Estimated by a model fitted to DFT

formula, theory, remark, work of interfacial separation [J m-2]
film of cubic tantalum nitride (100) on trigonal tantalum hemicarbide (0001), ML-predicted r2SCAN+rVV10, -, 3.88
P6/mmm NdGa2(0001) on P63/mmc WSe2(0001), ML-predicted r2SCAN+rVV10, this method failed a lab check: work of separation, 1.11
film of rhombohedral LaCuO3 (11-20) on cubic ErAuSn (110), ML-predicted r2SCAN+rVV10, this method failed a lab check: work of separation, 3.62
film of monoclinic SrBiO3 (011) on hexagonal molybdenum ditelluride (0001), ML-predicted r2SCAN+rVV10, -, 0.28